Estimated by a model fitted to DFT

diamond, Cl_C substitutional defect in the first coordination shell of the S-on-C substitution by ML-HSE06 => complex binding energy with E_F at the valence band's top -4.16 eV
α-Al2O3 (R-3c), complex of substitutional Sn on the Al sublattice and a missing Al atom by ML-HSE06 (remark: shallow levels aren't counted) => -1/-2 transition level relative to the CBM (downward) 6.51 eV